ML-r2SCAN+D4 gives the (11-20) face of hexagonal BiGeS<sub>2</sub>I (P6<sub>3</sub>mc) a surface energy of 0.33 J/m^2.

ML-r²SCAN predicts that orthorhombic Y<sub>2</sub>Cu<sub>3</sub>Sn (Pmc2<sub>1</sub>) has a heat of formation of -0.40 eV per atom.

ML-r²SCAN predicts that the (001) face of tetragonal Ba<sub>2</sub>MnNi<sub>2</sub>As<sub>2</sub>O<sub>2</sub> (I4/mmm) has a surface energy of 0.75 J/m^2.

ML-r2SCAN+rVV10 gives triclinic C<sub>12</sub>H<sub>14</sub>ClN<sub>5</sub>O<sub>4</sub> (P-1) a predicted E<sub>gap</sub> of 2.69 eV.

ML-r²SCAN gives amorphous Ta65Zr35 oxide (remark: a learned potential made the glass) a total dielectric constant (electronic + ionic) of 20.3.

ML-r2SCAN+rVV10 gives tetragonal ordered MgSnSb<sub>0.25</sub>As<sub>1.5</sub>P<sub>0.25</sub> (I4/m) a directionally averaged lattice thermal conductivity κ<sub>l</sub> at 300 K for a monoisotopic composition (Peierls–Boltzmann equation, r2SCAN) of 4.2 W/mK.

ML-r2SCAN+U gives Rb2Ba4Mn5TeO18 (P-3m1) (remark: without LO-TO splitting) a highest Γ-point phonon frequency of 840 1/cm.

ML-r²SCAN gives IrSi/Ga<sub>2</sub>AsSb (110) an interface energy of 1.05 J/m^2.